Na4NCl (R-3m, #166)
functional: ML-r²SCAN
static dielectric constant: 10.3